# Predictions of a model fitted to DFT for materials that may not exist (not simulated directly)

[ML-r2SCAN+rVV10 and PBEsol+U] Mn3Be3Fe4Te7Se3 [P-4m2]: lattice contribution to the permittivity ε_latt = 2.16
[ML-r²SCAN] monoclinic Ca2Au7Hf2 [C2/m]: hyperbolic bandwidth = 0.000 eV
[ML-r²SCAN] orthorhombic Sr2Zn5Rh [Cmcm]: calculated density = 6.01 g/cm^3
[ML-r²SCAN] V2CuGe [P21/m]: logarithmic derivative of the magnetic moment with respect to volume = 3.84
[ML-r²SCAN] Pd6BiZn [P4/mmm]: imaginary dielectric function ε2 (interband only) at 1.5 eV = 45.5
[ML-r2SCAN with spin–orbit coupling] monoclinic Si20H14Cl2Mo2 [P2_1/c]: r2SCAN+SOC band gap = 1.38 eV
[ML-r²SCAN] CsBiBa2F8 [I422]: electron effective mass for density of states calculations = 5.6 m_e
[ML-r2SCAN+rVV10 shifted to the HSE06 gap] trigonal Na2Ge2Se5 [P31m]: ideal solar cell efficiency η (thickness L = 0.5 μm, direct absorption) = 22.5 %
[ML-r²SCAN] tetragonal Cs2CuF6 (100) [I4/mmm]: estimated E_gap at the surface = 0.16 eV
[ML-r²SCAN] orthorhombic Hf12ZrTaP4 [Pmmm]: Fermi-surface rms average of vF = 2.73 ×10⁵ m/s
[ML-r2SCAN+rVV10 with HSE06 band edges] Pm-3m Ti3AlN(100)/Pna2_1 BeSiN2(100) interface (remark: this method failed a lab check): EF − Ev at the interface = 3.43 eV
[ML-r²SCAN] Y4Fe3C3O12 [I4/mmm], at 300 K: median relaxation time of heat-carrying phonons = 3.93 ps
[ML-r²SCAN] orthorhombic SrCoPdAl5 [Imm2]: T_vis of a 10 nm film = 29.3 %
[ML-r²SCAN] rhombohedral CaBi(InO3)2 [R-3]: Pugh's ductility index (B/G) = 2.30
[ML-r²SCAN] cubic Li2Ca3Zn2Re2Au2 [I-43m]: T_vis of a 10 nm film = 28.4 %
[ML-r²SCAN] orthorhombic Th2NiSr6 [Pmmn]: electrical resistivity times electron MFP = 48.9 ×10⁻¹⁶ Ω m²
[ML-r2SCAN with HSE06 band edges] ZrB12/BeTe(001) (remark: this method failed a lab check): EF − Ev at the interface = 0.84 eV
[ML-r²SCAN] hexagonal Mg4Te4Pd7 [P-6m2]: imaginary dielectric function ε2 (interband only) at 1 eV = 19.5
[ML-r²SCAN] triclinic Ag4TeSe5 (001) [P-1]: direction-averaged surface stress (tensile positive) = 0.21 N/m
[ML-r²SCAN] triclinic Ba3Si4Po6Ge2Ru3 [P-1]: electron effective mass for density of states calculations = 1.03 m_e
[ML-r²SCAN] tetragonal Na6WN4 [P4_2/nmc]: lattice contribution to the permittivity ε_latt = 4.25
[ML-r²SCAN] tetragonal Mn3Cu4 (110) [I4/mmm]: direction-averaged surface stress (tensile positive) = 1.51 N/m
[ML-r2SCAN+U and HSE06] hexagonal KNiP3O9 [P-6c2]: n_max − n_min = 0.017
[ML-r²SCAN] tetragonal Y2NiAg [P4/mmm]: Fermi-level density of states = 0.73 per eV per atom